Surrogate-model predictions for possibly hypothetical materials (not calculations):

Task: estimate the ML-r2SCAN+rVV10 with HSE06 band edges result for the RuP2(101) [Pnnm]/LiTa3O8(110) [C2/c] interface.
Answer: band offset VBM(RuP2) − VBM(LiTa3O8) 3.61 eV

Task: estimate the ML-r2SCAN+rVV10 with HSE06 band edges result for R3m MoS2(0001) on I4/mmm Ba2ZrS4(001).
Answer: band offset VBM(MoS2) − VBM(Ba2ZrS4) -0.28 eV

Q: What does ML-r2SCAN+rVV10 with HSE06 band edges give for the FeP2(010) [Pnnm]/Ge(110) [Fd-3m] interface, coincidence cell 2?
A: The band offset VBM(FeP2) − VBM(Ge) is -1.32 eV.

Task: estimate the ML-r2SCAN+rVV10 with HSE06 band edges result for the Sr2PdO3(001) [Immm]/ZrSe2(0001) [P-3m1] interface.
Answer: band offset VBM(Sr2PdO3) − VBM(ZrSe2) -0.25 eV

Task: estimate the ML-r2SCAN+rVV10 with HSE06 band edges result for the AgCl(111) [Fm-3m]/AlSb(110) [F-43m] interface.
Answer: band offset VBM(AgCl) − VBM(AlSb) -1.70 eV

Task: estimate the ML-r2SCAN+rVV10 with HSE06 band edges result for the PbCl2(001) [Pnma]/ZnF2(101) [P42/mnm] interface.
Answer: band offset VBM(PbCl2) − VBM(ZnF2) 1.71 eV

Q: What does ML-r2SCAN+rVV10 with HSE06 band edges give for C2/m Al2O3(100) on Pm-3m BaZrO3(100)?
A: The band offset VBM(Al2O3) − VBM(BaZrO3) is -0.08 eV.

Q: What does ML-r2SCAN+rVV10 with HSE06 band edges give for the Ar(111) [Fm-3m]/CuInSe2(101) [I-42d] interface?
A: The band offset VBM(Ar) − VBM(CuInSe2) is -5.46 eV.

Q: What does ML-r2SCAN+rVV10 with HSE06 band edges give for the ZrO2(101) [P42/nmc]/Ba2ZnAs2(010) [Ibam] interface?
A: The band offset VBM(ZrO2) − VBM(Ba2ZnAs2) is -3.94 eV.

Q: What does ML-r2SCAN+rVV10 with HSE06 band edges give for the K2PdCl6(100) [Fm-3m]/Te2O5(001) [P21] interface, coincidence cell 3?
A: The band offset VBM(K2PdCl6) − VBM(Te2O5) is 1.09 eV.

Task: estimate the ML-r2SCAN+rVV10 with HSE06 band edges result for the Ta3N5(110) [Cmcm]/ZrO2(111) [Fm-3m] interface.
Answer: band offset VBM(Ta3N5) − VBM(ZrO2) 1.73 eV

Q: What does ML-r2SCAN+rVV10 with HSE06 band edges give for the AlGaAs2(112) [P-4m2] [zincblende (110)]/BaCu2O2(100) [I41/amd] interface?
A: The band offset VBM(AlGaAs2) − VBM(BaCu2O2) is 0.36 eV.

Q: What does ML-r2SCAN+rVV10 with HSE06 band edges give for P4/nmm SnO(001) on Fm-3m Rb2PtCl6(100)?
A: The band offset VBM(SnO) − VBM(Rb2PtCl6) is 2.13 eV.

Q: What does ML-r2SCAN+rVV10 with HSE06 band edges give for the CaCd2Sb2(0001) [P-3m1]/BP(110) [F-43m] interface?
A: The band offset VBM(CaCd2Sb2) − VBM(BP) is 0.82 eV.

Q: What does ML-r2SCAN+rVV10 with HSE06 band edges give for P63mc BeO(0001)A on I-42d CuInSe2(101), fit 2?
A: The band offset VBM(BeO) − VBM(CuInSe2) is -3.81 eV.

Q: What does ML-r2SCAN+rVV10 with HSE06 band edges give for the RbErS2(0001) [R-3m]/SrO(100) [Fm-3m] interface (remark: 4f levels left out)?
A: The band offset VBM(RbErS2) − VBM(SrO) is 2.49 eV.